Surrogate-model predictions for possibly hypothetical materials (not first-principles results):

| crystal | method | predicted second layer's gap [eV] |
|---|---|---|
| GaAs0.5625Sb0.4375/MgS0.0625Se0.9375 on Ge(110) | ML-HSE06 + spin-orbit coupling | 3.21 |
| InGaAs (In content 6.25%)/In<sub>0.4375</sub>Ga<sub>0.5625</sub>As<sub>0.4375</sub>P<sub>0.5625</sub> heterojunction (substrate: Ge(001)) | ML-HSE06 + spin-orbit coupling | 1.41 |
| SiGe (Ge content 90.625%)/Si<sub>0.1875</sub>Ge<sub>0.71875</sub>Sn<sub>0.09375</sub> heterojunction (substrate: Si<sub>0.4375</sub>Ge<sub>0.5625</sub>(001)) | ML-HSE06 + spin-orbit coupling | 0.574 |
| CdS<sub>0.3125</sub>Se<sub>0.5625</sub>Te<sub>0.125</sub>/InAlAs (In content 87.5%) heterojunction (substrate: InAs(001)) | ML-HSE06 + spin-orbit coupling | 0.511 |
| ZnSe/AlAsP (P content 87.5%) heterojunction (substrate: GaAs<sub>0.375</sub>P<sub>0.625</sub>(110)) | ML-HSE06 + spin-orbit coupling | 2.17 |
| InGaSb (In content 12.5%)/In<sub>0.75</sub>Al<sub>0.25</sub>As<sub>0.125</sub>Sb<sub>0.875</sub> heterojunction (substrate: In<sub>0.875</sub>Ga<sub>0.125</sub>Sb(001)) | ML-HSE06 + spin-orbit coupling | 0.319 |
| In0.25Ga0.75P/Al0.0625Ga0.9375As0.5625Sb0.4375 on AlAs0.9375P0.0625(001) | ML-HSE06 + spin-orbit coupling | 0.92 |
| In<sub>0.25</sub>Ga<sub>0.75</sub>As<sub>0.25</sub>Sb<sub>0.75</sub>/AlGaSb (Al content 25%) heterojunction (substrate: InP(001)) | ML-HSE06 + spin-orbit coupling | 0.84 |
| AlPSb (Sb content 43.75%)/ZnMgS (Zn content 12.5%) heterojunction (substrate: Si<sub>0.75</sub>Ge<sub>0.25</sub>(001)) | ML-HSE06 + spin-orbit coupling | 4.06 |
| HgCdTe (Hg content 62.5%)/CdTe heterojunction (substrate: GaSb(110)) | ML-HSE06 + spin-orbit coupling | 1.14 |
| InGaAs (In content 75%)/In<sub>0.875</sub>Al<sub>0.125</sub>As<sub>0.6875</sub>P<sub>0.3125</sub> heterojunction (substrate: GaAs(001)) | ML-HSE06 + spin-orbit coupling | 0.95 |
| InGaP (In content 37.5%)/Si<sub>0.5625</sub>Ge<sub>0.3125</sub>Sn<sub>0.125</sub> heterojunction (substrate: Si<sub>0.21875</sub>Ge<sub>0.78125</sub>(110)) | ML-HSE06 + spin-orbit coupling | 0.70 |
| GaAsP (P content 62.5%)/AlAsP (P content 50%) heterojunction (substrate: InP(110)) | ML-HSE06 + spin-orbit coupling | 1.63 |
| In<sub>0.125</sub>Al<sub>0.5</sub>Ga<sub>0.375</sub>As/HgMgS (Hg content 12.5%) heterojunction (substrate: Si<sub>0.25</sub>Ge<sub>0.75</sub>(110)) | ML-HSE06 + spin-orbit coupling | 3.39 |
| InAlAs (In content 87.5%)/InAlAs (In content 43.75%) heterojunction (substrate: In<sub>0.5</sub>Al<sub>0.5</sub>As(001)) | ML-HSE06 + spin-orbit coupling | 1.54 |
| InAsP (P content 31.25%)/GaP heterojunction (substrate: GaSb(110)) | ML-HSE06 + spin-orbit coupling | 0.312 |
| SiGe (Ge content 87.5%)/In<sub>0.3125</sub>Al<sub>0.375</sub>Ga<sub>0.3125</sub>As<sub>0.8125</sub>P<sub>0.1875</sub> heterojunction (substrate: GaAs(110)) | ML-HSE06 + spin-orbit coupling | 1.61 |
| In<sub>0.5</sub>Al<sub>0.4375</sub>Ga<sub>0.0625</sub>As/In<sub>0.25</sub>Ga<sub>0.75</sub>As<sub>0.4375</sub>Sb<sub>0.5625</sub> heterojunction (substrate: InP(110)) | ML-HSE06 + spin-orbit coupling | 0.501 |
| Si<sub>0.53125</sub>Ge<sub>0.34375</sub>Sn<sub>0.125</sub>/InAlAs (In content 56.25%) heterojunction (substrate: Si(001)) | ML-HSE06 + spin-orbit coupling | 0.92 |
| CdS0.875Te0.125/In0.6875Ga0.3125As on InP(001) | ML-HSE06 + spin-orbit coupling | 0.484 |
| ZnCdSe (Zn content 37.5%)/InAlP (In content 93.75%) heterojunction (substrate: GaAs(001)) | ML-HSE06 + spin-orbit coupling | 1.56 |
| Al0.6875Ga0.3125As0.875P0.125/GaAs0.625P0.375 on GaAs(001) | ML-HSE06 + spin-orbit coupling | 1.61 |
| InAlSb (In content 75%)/Al<sub>0.625</sub>Ga<sub>0.375</sub>As<sub>0.0625</sub>Sb<sub>0.9375</sub> heterojunction (substrate: InAs(001)) | ML-HSE06 + spin-orbit coupling | 1.31 |
| MgS0.8125Se0.1875/Ge on GaAs(110) | ML-HSE06 + spin-orbit coupling | 0.71 |